Compound; Space group; Theory; Remark; top zone-centre optical mode [cm⁻¹]
MnCuSnBi₃S₁₀; Fmm2, no. 42; ML-r²SCAN; without LO-TO splitting; 351
FePdTc₂O₆; Cmmm, no. 65; ML-r²SCAN+U; without LO-TO splitting; 719